Estimated by a model fitted to DFT

film of NiO(100) (Fm-3m) on RuP2(101) (Pnnm); surrogate r2SCAN+rVV10; separation work: 1.3 J/m²
P6/mmm NbAu2(10-10) on C2/m ZnV2O6(201); surrogate r2SCAN+rVV10 (remark: this method failed a lab check: work of separation); separation work: 3 J/m²
Y(0001)/HfSi2(111); surrogate r2SCAN+rVV10 (remark: this method has passed no lab check, and failed one on pairs that react); ideal work of separation (W_sep): 3.2 J/m²
film of RbHoSe2(11-20) (R-3m) on Mg2Sn(111) (Fm-3m); surrogate r2SCAN+rVV10; separation work: 0.8 J/m²
I4/mcm Ta2Ni(211) on Im-3m W(111); surrogate r2SCAN+rVV10; separation work: 5.6 J/m²
film of Nd2S3(101) (Pnma) on RbNdSe2(10-11) (R-3m); surrogate r2SCAN+rVV10; separation work: 0.7 J/m²
V(110) on TaSi2(11−21) (C40 structure); surrogate r2SCAN+rVV10 (remark: this method has passed no lab check, and failed one on pairs that react); ideal work of separation (W_sep): 4.7 J/m²
film of Pt(111) (Fm-3m) on Sr2Si(001) (Pnma); surrogate r2SCAN+rVV10 (remark: this method failed a lab check: work of separation); separation work: 3.1 J/m²
Pm-3m LaPd3(100) on Fm-3m Co2FeAl(100); surrogate r2SCAN+rVV10; separation work: 4.5 J/m²
Cmcm Pd3S(110) on P4/mbm V3B2(100); surrogate r2SCAN+rVV10; separation work: 4.6 J/m²
film of MgAg(111) (Pm-3m) on Cs2TeBr6(111) (Fm-3m); surrogate r2SCAN+rVV10 (remark: this method failed a lab check: work of separation); separation work: 1 J/m²
Na(110)/ThO2(111); surrogate r2SCAN+rVV10 (remark: this method failed a lab check: a work of adhesion's change between two substrates); ideal work of separation (W_sep): 0.4 J/m²